Estimates for ideal, clean interfaces

{"compound": "cubic iron(110) grown on cubic Cu15Si4(110)", "method": "ML-predicted r2SCAN+rVV10", "work of separation [J/m²]": 3.6}
{"compound": "monoclinic lanthanum tantalate (100) grown on orthorhombic bismuth metasilicate (110)", "method": "ML-predicted r2SCAN+rVV10", "work of separation [J/m²]": 1.6}
{"compound": "tetragonal dimolybdenum nitride (101) grown on hexagonal magnesium(10-11)", "method": "ML-predicted r2SCAN+rVV10", "work of separation [J/m²]": 3.1}
{"compound": "orthorhombic dicobalt silicide (101) grown on hexagonal tungsten carbide (10-10)", "method": "ML-predicted r2SCAN+rVV10", "work of separation [J/m²]": 4.7}
{"compound": "Zr(0001) on TaC(001) (rock salt structure)", "method": "ML-predicted r2SCAN+rVV10", "remark": "this method has passed no lab check, and failed one on pairs that react", "work of separation [J/m²]": 3.5}
{"compound": "rhombohedral diyttrium carbide (0001) grown on orthorhombic palladium monogermanide (111)", "method": "ML-predicted r2SCAN+rVV10", "work of separation [J/m²]": 2.9}
{"compound": "cubic sodium sulfide (111) grown on hexagonal scandium oxysulfide (0001)", "method": "ML-predicted r2SCAN+rVV10", "work of separation [J/m²]": 0.3}
{"compound": "trigonal silver subfluoride (01-11) grown on cubic niobium nitride (100)", "method": "ML-predicted r2SCAN+rVV10", "work of separation [J/m²]": 2.1}
{"compound": "cubic magnesium scandium sulfide (110) grown on tetragonal zinc germanium phosphide (110)", "method": "ML-predicted r2SCAN+rVV10", "work of separation [J/m²]": 0.7}
{"compound": "hexagonal potassium antimonide (0001) grown on silicon carbide (111)B [F-43m]", "method": "ML-predicted r2SCAN+rVV10", "work of separation [J/m²]": 1.8}
{"compound": "Pm-3m CoGa(111) on I-42m Zr3GeO8(001)", "method": "ML-predicted r2SCAN+rVV10", "remark": "this method failed a lab check: work of separation", "work of separation [J/m²]": 1.8}
{"compound": "cubic PtIn2(110) grown on hexagonal lutetium(0001)", "method": "ML-predicted r2SCAN+rVV10", "work of separation [J/m²]": 2.9}
{"compound": "cubic lanthanum aluminate (110) grown on tetragonal zirconia(100)", "method": "ML-predicted r2SCAN+rVV10", "work of separation [J/m²]": 2}
{"compound": "hexagonal tungsten carbide (10-10) grown on rhombohedral Ba3Nb2O8(01-12)", "method": "ML-predicted r2SCAN+rVV10", "remark": "this method failed a lab check: work of separation", "work of separation [J/m²]": 0.8}
{"compound": "cubic lanthanum monoselenide (100) grown on hexagonal magnesium(10-11)", "method": "ML-predicted r2SCAN+rVV10", "work of separation [J/m²]": 0.9}
{"compound": "cubic hafnium dodecaboride (111) grown on trigonal beryllium fluoride (10-10)", "method": "ML-predicted r2SCAN+rVV10", "remark": "this method failed a lab check: work of separation", "work of separation [J/m²]": 1.2}
{"compound": "tetragonal dinickel boride (211) grown on cubic barium sulfide (100)", "method": "ML-predicted r2SCAN+rVV10", "remark": "this method failed a lab check: work of separation", "work of separation [J/m²]": 1.1}
{"compound": "cubic cesium lead bromide (110) grown on rhombohedral KYS2(10-14)", "method": "ML-predicted r2SCAN+rVV10", "work of separation [J/m²]": 0.3}
{"compound": "C2/m Hf2Te(001) on I4/mcm Cr5B3(001)", "method": "ML-predicted r2SCAN+rVV10", "work of separation [J/m²]": 2.7}
{"compound": "trigonal GST(0001) grown on trigonal Li2CeP2(0001)", "method": "ML-predicted r2SCAN+rVV10", "work of separation [J/m²]": 0.4}
{"compound": "Fm-3m Li2Te(110) on P-3m1 MgAl2C2(10-11)", "method": "ML-predicted r2SCAN+rVV10", "work of separation [J/m²]": 0.5}
{"compound": "cubic silicon(100) grown on orthorhombic sodium tetrafluoroaluminate (010)", "method": "ML-predicted r2SCAN+rVV10", "work of separation [J/m²]": 0.2}
{"compound": "cubic barium zirconate (100) grown on cubic potassium zinc fluoride (100)", "method": "ML-predicted r2SCAN+rVV10", "work of separation [J/m²]": 2.1}
{"compound": "cubic platinum(100) grown on cubic YbIn(111)", "method": "ML-predicted r2SCAN+rVV10", "work of separation [J/m²]": 4}
{"compound": "tetragonal barium peroxide (001) grown on cubic rubidium oxide (110)", "method": "ML-predicted r2SCAN+rVV10", "work of separation [J/m²]": 0.5}
{"compound": "cubic BaMoO3(110) grown on tetragonal copper indium sulfide (110)", "method": "ML-predicted r2SCAN+rVV10", "remark": "this method failed a lab check: work of separation", "work of separation [J/m²]": 1.3}
{"compound": "P41212 Ti5Si4(100) on P63/mmc Zr(10-11)", "method": "ML-predicted r2SCAN+rVV10", "work of separation [J/m²]": 4.2}
{"compound": "Fd-3m LaPt2(111) on Fm-3m RbCl(100)", "method": "ML-predicted r2SCAN+rVV10", "remark": "this method failed a lab check: work of separation", "work of separation [J/m²]": 0.5}
{"compound": "trigonal lanthanum oxide (0001) grown on cubic lead telluride (100)", "method": "ML-predicted r2SCAN+rVV10", "work of separation [J/m²]": 0.5}
{"compound": "cubic lead telluride (100) grown on cubic ceria(111)", "method": "ML-predicted r2SCAN+rVV10", "work of separation [J/m²]": 0.6}
{"compound": "palladium(111)/orthorhombic perovskite-structured lanthanum indate (001) interface", "method": "ML-predicted r2SCAN+rVV10", "remark": "this method failed a lab check: a work of adhesion's change between two substrates", "work of separation [J/m²]": 1.7}
{"compound": "trigonal AgScSe2(0001) grown on indium monoselenide (0001) [P63/mmc]", "method": "ML-predicted r2SCAN+rVV10", "work of separation [J/m²]": 0.6}